A fitted model's guesses:

ML-r2SCAN+rVV10 run on Ca2TiS4 (P21/m) finished: bulk over shear modulus = 2.51
ML-r2SCAN with spin–orbit coupling run on Si₁₁H₁₇ZnCl₂N₃ (C2/c) finished: valence spin splitting coefficient α = 0.0000 eV Å
ML-r2SCAN+rVV10 run on BaPb₂(BO₃)₂ (P-3) finished: hole mass (in the ab plane) = 3.1 m_e
ML-r2SCAN meta-GGA run on HfTiNi₄Al₂ (P-6m2) finished: permittivity at 633 nm (ε1) = 8.9
ML-r2SCAN meta-GGA run on TiVW₆ (P4/mmm) finished: density = 16.4 g/cm³
ML-r2SCAN shifted to the HSE06 gap run on Cu₃AsS₃ (P2₁/c) finished: birefringence at long wavelengths = 0.178
ML-r2SCAN+rVV10 run on Dy₃Sc₂Se₇ (C2/m) finished: cohesive energy = 5.52 eV/atom
ML-r2SCAN meta-GGA run on Al₄SnO₈ (C2/m) finished: electron density of states mass = 0.45 m_e
ML-r2SCAN meta-GGA run on Rh₅ZnGa (Cmcm) finished: net moment = 0.001 μB per atom
ML-r2SCAN meta-GGA run on Li₈GdO₆ (R-3) finished: longitudinal sound speed = 6.65 km/s
ML-r2SCAN+rVV10 with HSE06 band edges run on P-3m1 MgCl2(0001) on Fm-3m Mg2Ge(110) finished: conduction offset (film less substrate) = 1.43 eV
ML-r2SCAN meta-GGA run on LaNi5P3 (Cmcm), (100) surface finished: tensile surface stress averaged over directions = 1.20 N/m